Estimates from a network trained on simulations for real and hypothetical materials (not simulated directly).

When Zn(0001) bonded to rhenium diboride-type ReB$_2$(10$\bar{1}$0) is calculated with ML-r2SCAN+rVV10 (remark: this method failed a lab check), the separation work is 2.8 J m-2.
We ran an ML model of the study of adsorption in HSE06 (starting from r2SCAN+rVV10's structures) on the (111) Cr$_3$RuN surface (Pm$\bar{3}$m) and found that its DFT-HSE06 adsorption energy of atomic sulfur is -2.9 eV.
We ran ML-r2SCAN+rVV10 on Ca$_4$MnN$_4$ (P$\bar{1}$) and found that its bulk modulus B is 92 GPa.
We ran ML-HSE06 on the (001) Ag$_2$InSbO$_6$ surface (P2/m) (from the bulk band edges) and found that its E$_{vac}$ − E$_{VBM}$ is 7.3 eV.
When amorphous B33H38N29 at 2.744 g/cm³ is calculated with ML-r2SCAN+rVV10 (remark: a learned potential made the glass), the ΔE$_{form}$ is -0.4 eV atom⁻¹.
When Ac (111) deposited on Ag2BaSnSe4 (010) is calculated with ML-r2SCAN+rVV10 with HSE06 band edges (remark: this method failed a lab check), the n-type Schottky barrier height is 0.3 eV.
We ran ML-HSE06 + spin-orbit coupling on CdS0.625Te0.375/Al0.6875Ga0.3125As0.375Sb0.625 on CdSe(110) (remark: this method failed a lab check) and found that its E$_v$(CdS$_{0.625}$Te$_{0.375}$) - E$_v$(Al$_{0.6875}$Ga$_{0.3125}$As$_{0.375}$Sb$_{0.625}$) is -0.9 eV.
We ran ML-r2SCAN+rVV10 with HSE06 band edges on C2/c ZnSiO3(110) on F-43m SiC(110) and found that its E$_v$(ZnSiO$_3$) - E$_v$(SiC) is -2.1 eV.